# Properties predicted by machine learning for possibly hypothetical materials (not simulated directly)

an ML model of the study of adsorption in HSE06 (starting from r2SCAN+rVV10's structures) gives a (110)-oriented InSb surface (F-43m) an adsorption energy of S by HSE06 of 0.19 eV.
ML-RPBE gives the (0001) surface of LaMgNi2Ge2 (P-3m1) an adsorption energy of H by RPBE of -0.53 eV.
ML-BEEF-vdW, on RPBE's structures gives a (010)-oriented AuCu5La6 surface (Immm) an adsorption energy of CO by BEEF-vdW of -1.44 eV.
ML-RPBE gives a (001)-oriented Pb2Rh3Ti surface (P4/nmm) an adsorption energy of CO by RPBE of -0.12 eV.
ML-RPBE gives the (001) surface of CdGaSbS (Pmm2) an adsorption energy of NH by RPBE of 1.14 eV.
ML-DFT (r2SCAN) predicts that the (001) surface of Ta2Co3Cu2Ni3 (C2/c) has an adsorption energy of CH3 by r2SCAN of 0.17 eV.
ML-RPBE predicts that the (10-10) surface of GaCa3Au2 (P63/mmc) has an adsorption energy of H by RPBE of -0.34 eV.
an ML model of the study of adsorption in HSE06+D4 (starting from r2SCAN's structures) predicts that a (20-1)-oriented Ta2Sc6C7 surface (C2/m) has an adsorption energy of H by HSE06+D4 of -1.24 eV.
ML-RPBE predicts that the (10-1) surface of MgMn5O8 (P2/m) has an adsorption energy of H by RPBE of -0.36 eV.
ML-RPBE gives a (11-23)-oriented GeRuSe3SO3 surface (P312) an adsorption energy of H by RPBE of -0.55 eV.
ML-RPBE gives a (100)-oriented Mg2Sr6N surface (Fm-3m) an adsorption energy of CH3 by RPBE of 0.30 eV.
ML-RPBE gives a (11-24)-oriented Mo4Fe3Zn2V6Nb5 surface (P6_3/mmc) an adsorption energy of H by RPBE of -0.85 eV.
ML-DFT (r2SCAN) gives a (110)-oriented RuSi2 surface (Cmce) an adsorption energy of O by r2SCAN of -0.81 eV.
ML-RPBE predicts that a (100)-oriented NaCl-type GdP surface has an adsorption energy of N by RPBE of 0.88 eV.
ML-RPBE predicts that a (103)-oriented La4SeN3 surface (P2_1/m) has an adsorption energy of CH3 by RPBE of 0.44 eV.
an ML model of the study of adsorption in HSE06 (starting from r2SCAN's structures) gives the (110) surface of Tc4Ni6Ge5Sb5 (P4/mmm) an adsorption energy of H by HSE06 of -0.65 eV.
ML-RPBE predicts that a (010)-oriented Au15Zn12LaLi3Sr surface (Pmmm) has an adsorption energy of C by RPBE of 3.90 eV.
ML-DFT (r2SCAN) gives a (010)-oriented NbYO4 surface (C2/c) an adsorption energy of Cl by r2SCAN of 1.04 eV.
ML-DFT (r2SCAN) gives a (110)-oriented GaNi2Y2 surface (Pbam) an adsorption energy of H by r2SCAN of -0.91 eV.
ML-DFT (r2SCAN) gives a (101)-oriented InCu5La12 surface (Immm) an adsorption energy of OOH by r2SCAN of 1.20 eV.
ML-RPBE gives a (001)-oriented Ru5Nb2Si surface (Pbam) an adsorption energy of CH3 by RPBE of 0.32 eV.
ML-RPBE predicts that a (101)-oriented Mo2ZrNb2 surface (I4/mmm) has an adsorption energy of H by RPBE of -0.82 eV.
ML-RPBE gives a (110)-oriented GaP surface (F-43m) an adsorption energy of CO by RPBE of -0.24 eV.
ML-RPBE predicts that a (001)-oriented ZrLa2S5 surface (Pnma) has an adsorption energy of Cl by RPBE of -0.08 eV.
an ML model of the study of adsorption in HSE06 (starting from r2SCAN's structures) gives the (11-1) surface of Fe2Al3Si3 (P21/c) an adsorption energy of H by HSE06 of -0.68 eV.
ML-RPBE gives the (101) surface of TiSi2 (I4/mmm) an adsorption energy of O by RPBE of -1.00 eV.
ML-RPBE gives a (201)-oriented GaNi2Pu2 surface (P4/mbm) an adsorption energy of OOH by RPBE of 2.24 eV.
ML-DFT (r2SCAN) predicts that the (311) surface of TaN (Fm-3m) has an adsorption energy of H by r2SCAN of -0.66 eV.
ML-RPBE predicts that a (111)-oriented NiTa2 surface (P4/nmm) has an adsorption energy of N by RPBE of -2.26 eV.
ML-RPBE predicts that a (0001)-oriented Sb2TeSe2 surface (R-3m) has an adsorption energy of C by RPBE of 4.78 eV.
ML-DFT (r2SCAN) gives a (0001)-oriented Pd37As2 surface (P-3) an adsorption energy of S by r2SCAN of -1.81 eV.
ML-RPBE predicts that a (0001)-oriented GaCu2Ca surface (P6_3/mmc) has an adsorption energy of Cl by RPBE of -2.80 eV.